Machine-learning estimates, not calculations

We ran ML-predicted r2SCAN+rVV10 on P42/mnm IrO2(100) on I4/mcm Ir3Si(101) and found that its work of interfacial separation is 2.78 J m-2.
We ran ML-predicted r2SCAN+rVV10 on AgMg(110) on a TaN-terminated Ta2N(11−21) (ε-Fe2N type) substrate (remark: this method has passed no lab check, and failed one on pairs that react) and found that its work of separation (WoS) is 2.31 J m-2.
We ran ML-predicted r2SCAN+rVV10 on ZrRh3(100)/BaCeO3(010) (remark: this method failed a lab check: work of separation) and found that its work of interfacial separation is 1.84 J m-2.
When Mg(10-10)/NdGaO3(110) is calculated with ML-predicted r2SCAN+rVV10 (remark: this method failed a lab check: work of separation), the work of interfacial separation is 1.52 J m-2.
When R-3 Mo3Te4(10-11) on Pnma HfSi(210) is calculated with ML-predicted r2SCAN+rVV10, the work of interfacial separation is 1.39 J m-2.
We ran ML-predicted r2SCAN+rVV10 on Co2Si(001)/Nb2C(100) and found that its work of interfacial separation is 4.65 J m-2.
We ran ML-predicted r2SCAN+rVV10 on PtSn(10-11)/NdCd(110) and found that its work of interfacial separation is 2.83 J m-2.
We ran ML-predicted r2SCAN+rVV10 on P42/mnm IrO2(101) on Cmcm VB(010) and found that its work of interfacial separation is 5.22 J m-2.
When Mo3Ga(100)/ScS(100) is calculated with ML-predicted r2SCAN+rVV10, the work of interfacial separation is 2.01 J m-2.
We ran ML-predicted r2SCAN+rVV10 on Sr(111) on a ZrO2(100) (polar orthorhombic hafnia structure) substrate (remark: this method failed a lab check: a work of adhesion's change between two substrates) and found that its work of separation (WoS) is 1.47 J m-2.
When Zr3Al3C5(0001)/NdTe(100) is calculated with ML-predicted r2SCAN+rVV10, the work of interfacial separation is 1.28 J m-2.
We ran ML-predicted r2SCAN+rVV10 on NiAl(110) on a NbSi2(0001) (C40 type) substrate (remark: this method has passed no lab check, and failed one on pairs that react) and found that its work of separation (WoS) is 3.46 J m-2.
When Cmcm YGe(001) on I4/mmm MoSi2(101) is calculated with ML-predicted r2SCAN+rVV10, the work of interfacial separation is 2.23 J m-2.
When Fd-3m LuRh2(110) on Fm-3m HfB12(110) is calculated with ML-predicted r2SCAN+rVV10, the work of interfacial separation is 5.26 J m-2.
When P-6m2 NbN(10-12) on F-43m GaAs(100) is calculated with ML-predicted r2SCAN+rVV10 (remark: this method failed a lab check: work of separation), the work of interfacial separation is 3.04 J m-2.
When Rb2CaH4(001)/InSb(110) is calculated with ML-predicted r2SCAN+rVV10, the work of interfacial separation is 0.2 J m-2.
When NbSi2(10-11)/YGa2(11-20) is calculated with ML-predicted r2SCAN+rVV10, the work of interfacial separation is 2.5 J m-2.
When Zr5Te4(110)/NaHoS2(10-14) is calculated with ML-predicted r2SCAN+rVV10 (remark: this method failed a lab check: work of separation), the work of interfacial separation is 0.81 J m-2.
When P4/nmm PaAs2(001) on I4/mcm V5Si3(100) is calculated with ML-predicted r2SCAN+rVV10, the work of interfacial separation is 3.15 J m-2.
When BaBiO3(10-1)/LiZnN(110) is calculated with ML-predicted r2SCAN+rVV10, the work of interfacial separation is 1.99 J m-2.
When TiB2(10-11)/CaMgC2O6(21-34) is calculated with ML-predicted r2SCAN+rVV10 (remark: this method failed a lab check: work of separation), the work of interfacial separation is 0.76 J m-2.
We ran ML-predicted r2SCAN+rVV10 on I4/mcm Ir3Si(001) on Fm-3m InTe(111) and found that its work of interfacial separation is 2.5 J m-2.
When Mg(0001) on a Ta-terminated TaN(10−12) (tungsten carbide structure) substrate is calculated with ML-predicted r2SCAN+rVV10 (remark: this method has passed no lab check, and failed one on pairs that react), the work of separation (WoS) is 2.43 J m-2.
When hexagonal La(0001)/Ni3Sn4(100) is calculated with ML-predicted r2SCAN+rVV10, the work of interfacial separation is 2.97 J m-2.
When FeSn(10-10)/Au(110) is calculated with ML-predicted r2SCAN+rVV10, the work of interfacial separation is 2.31 J m-2.
When P63mc Ru7B3(10-10) on I4/mmm Gd2BiO2(101) is calculated with ML-predicted r2SCAN+rVV10, the work of interfacial separation is 2.45 J m-2.
We ran ML-predicted r2SCAN+rVV10 on Pt3Ge(211)/LaPt2(111) and found that its work of interfacial separation is 3.92 J m-2.
We ran ML-predicted r2SCAN+rVV10 on Ta(110)/TaTe2(20-1) and found that its work of interfacial separation is 1.86 J m-2.
We ran ML-predicted r2SCAN+rVV10 on VTc(100)/tetragonal GeO2(100) (remark: this method failed a lab check: work of separation) and found that its work of interfacial separation is 3.31 J m-2.
When P4/mmm TiAl(110) on F-43m InP(110) is calculated with ML-predicted r2SCAN+rVV10 (remark: this method failed a lab check: work of separation), the work of interfacial separation is 1.92 J m-2.
We ran ML-predicted r2SCAN+rVV10 on Im-3m Fe(110) on C2/m Nb6C5(11-1) and found that its work of interfacial separation is 3.73 J m-2.
We ran ML-predicted r2SCAN+rVV10 on RbCaF3(100)/Ge(100) and found that its work of interfacial separation is 0.44 J m-2.